Properties predicted by machine learning for materials that may not exist (not first-principles results)

Ga2MgO6Zr in P4/m, No. 83 by ML-r2SCAN meta-GGA (remark: without LO-TO splitting) -> highest zone-center phonon frequency 771 cm-1
C4CdHgN4S4 in I-4, No. 82 by ML-r2SCAN meta-GGA (remark: without LO-TO splitting) -> highest zone-center phonon frequency 2164 cm-1
Cs2F4Pb in Cmce, No. 64 by ML-r2SCAN meta-GGA (remark: without LO-TO splitting) -> highest zone-center phonon frequency 355 cm-1
Rb2PaF6 in P42/mnm by ML-r²SCAN+rVV10 (remark: without LO-TO splitting) -> highest zone-center phonon frequency 514 cm-1
K6Mo2O18Pb3U in Pbca, No. 61 by ML-r2SCAN meta-GGA (remark: without LO-TO splitting) -> highest zone-center phonon frequency 864 cm-1
AsCuS4Si in I-4, No. 82 by ML-r2SCAN meta-GGA (remark: without LO-TO splitting) -> highest zone-center phonon frequency 530 cm-1
AgVMoTeO8 in P21/c by ML-r2SCAN meta-GGA (remark: without LO-TO splitting) -> highest zone-center phonon frequency 980 cm-1
Mn4RaS12Sr3 in P21, No. 4 by ML-HSE06+D3 (remark: without LO-TO splitting) -> highest zone-center phonon frequency 430 cm-1
AuScSrTe3 in P21/m, No. 11 by ML-r2SCAN meta-GGA (remark: without LO-TO splitting) -> highest zone-center phonon frequency 209 cm-1
AlBaSb4Sr3 in Pm, No. 6 by ML-r2SCAN meta-GGA (remark: without LO-TO splitting) -> highest zone-center phonon frequency 288 cm-1
Mg3S4V in R-3m, No. 166 by ML-r²SCAN+rVV10 (remark: without LO-TO splitting) -> highest zone-center phonon frequency 381 cm-1
ordered Mg0.5Cd0.5Te in Pmn21, No. 31 by ML-r²SCAN+rVV10 (remark: without LO-TO splitting) -> highest zone-center phonon frequency 263 cm-1
As4Cr2MgMn2 in C2/m, No. 12 by ML-r2SCAN meta-GGA (remark: without LO-TO splitting) -> highest zone-center phonon frequency 286 cm-1
Fr2Ga2O9PuSr3 in Pc, No. 7 by ML-r²SCAN+U (remark: without LO-TO splitting) -> highest zone-center phonon frequency 695 cm-1
As2CaO8Sn in C2/c, No. 15 by ML-r2SCAN meta-GGA (remark: without LO-TO splitting) -> highest zone-center phonon frequency 937 cm-1
NiO5RaY2 in Immm, No. 71 by ML-r²SCAN+U (remark: without LO-TO splitting) -> highest zone-center phonon frequency 724 cm-1